crystal & theory & remark & Young's modulus [GPa] \\
\hline
melt-quenched amorphous Zn-Zr-Sn-Ge-O (cation ratio Zn:Zr:Sn:Ge = 47:28:21:4) & ML-r²SCAN+rVV10 & a learned potential made the glass & 114 \\